Estimated by a model fitted to DFT

## Mo (110) (Im-3m) on a Hf2S (0001) (P63/mmc) substrate
ML-predicted r2SCAN+rVV10 results
interface separation energy: 4.62 J m⁻²

## Nb3Al2C (110) (P4132) on a PbS (110) (Fm-3m) substrate
ML-predicted r2SCAN+rVV10 results
remark: this method failed a lab check: work of separation
interface separation energy: 1.86 J m⁻²

## InGaP2 (112) (P-4m2) [zincblende (110)] on a ZnAl2O4 (110) (Fd-3m) substrate
ML-predicted r2SCAN+rVV10 results
interface separation energy: 1.23 J m⁻²

## VN (100) (Fm-3m) on a PbSe (100) (Fm-3m) substrate
ML-predicted r2SCAN+rVV10 results
remark: this method failed a lab check: work of separation
interface separation energy: 0.68 J m⁻²

## P-62m TaN(11-20) on Fd-3m Si(100)
ML-predicted r2SCAN+rVV10 results
remark: this method failed a lab check: work of separation
interface separation energy: 2.27 J m⁻²

## Ru (10-10) (P63/mmc) on a Fe2B (001) (I4/mcm) substrate
ML-predicted r2SCAN+rVV10 results
interface separation energy: 5.07 J m⁻²

## Pd (111) (Fm-3m) on a Ba2TiSi2O8 (100) (P4bm) substrate
ML-predicted r2SCAN+rVV10 results
remark: this method failed a lab check: work of separation
interface separation energy: 0.86 J m⁻²

## I4/mcm W5Si3(110) on Pm-3m LaPb3(110)
ML-predicted r2SCAN+rVV10 results
interface separation energy: 2.36 J m⁻²

## La (0001) (P63/mmc) on a Zr (0001) (P63/mmc) substrate
ML-predicted r2SCAN+rVV10 results
interface separation energy: 2.53 J m⁻²

## P63/mmc Ti2GaC(0001) on C2/m BaBiO3(111)
ML-predicted r2SCAN+rVV10 results
remark: this method failed a lab check: work of separation
interface separation energy: 5.03 J m⁻²

## La(001) on Si-ended Mo3Si(110) (A15 structure)
ML-predicted r2SCAN+rVV10 results
remark: this method has passed no lab check, and failed one on pairs that react
work of interfacial separation per unit area: 2.76 J m⁻²

## TiO2 (110) (rutile structure) with a K (110) overlayer
ML-predicted r2SCAN+rVV10 results
remark: this method failed a lab check: a work of adhesion's change between two substrates
work of interfacial separation per unit area: 1.32 J m⁻²

## CaSc2O4 (100) (Pnma) on a CuInTe2 (103) (I-42d) substrate
ML-predicted r2SCAN+rVV10 results
interface separation energy: 0.89 J m⁻²

## Li3P (10-10) (P63/mmc) on a Rb2HgO2 (101) (I4/mmm) substrate
ML-predicted r2SCAN+rVV10 results
interface separation energy: 0.73 J m⁻²

## Cu (100) (Fm-3m) on a Nb3Ge (100) (Pm-3n) substrate
ML-predicted r2SCAN+rVV10 results
interface separation energy: 3.67 J m⁻²

## Ta2C (01-11) (P-3m1) on a LiBr (100) (Fm-3m) substrate
ML-predicted r2SCAN+rVV10 results
remark: this method failed a lab check: work of separation
interface separation energy: 0.55 J m⁻²

## Cu2SnTe3 (010) (Imm2) on a Ti5Se4 (100) (I4/m) substrate
ML-predicted r2SCAN+rVV10 results
interface separation energy: 0.92 J m⁻²

## Si3N4 (10−10) (β-silicon nitride structure) with a CoAl (110) overlayer
ML-predicted r2SCAN+rVV10 results
remark: this method failed its lab check
work of interfacial separation per unit area: 2.11 J m⁻²

## Ti8C5 (0001) (R-3m) on a Cu2O (111) (Pn-3m) substrate
ML-predicted r2SCAN+rVV10 results
remark: this method failed a lab check: work of separation
interface separation energy: 5.46 J m⁻²

## MgPd (110) (Pm-3m) on a K2Se (110) (Fm-3m) substrate
ML-predicted r2SCAN+rVV10 results
remark: this method failed a lab check: work of separation
interface separation energy: 0.74 J m⁻²

## CaZrO3 (001) (orthorhombic perovskite structure) with a Ni (001) overlayer
ML-predicted r2SCAN+rVV10 results
remark: this method failed a lab check: a work of adhesion's change between two substrates
work of interfacial separation per unit area: 1.68 J m⁻²

## Pnma MgB4(101) on F-43m AlSb(110)
ML-predicted r2SCAN+rVV10 results
interface separation energy: 1.47 J m⁻²

## Ag (100) (Fm-3m) on a WSe2 (0001) (P63/mmc) substrate
ML-predicted r2SCAN+rVV10 results
remark: this method failed a lab check: work of separation
interface separation energy: 0.8 J m⁻²

## Fm-3m Pt(111) on Pm-3m Ti3AlN(100)
ML-predicted r2SCAN+rVV10 results
interface separation energy: 5.08 J m⁻²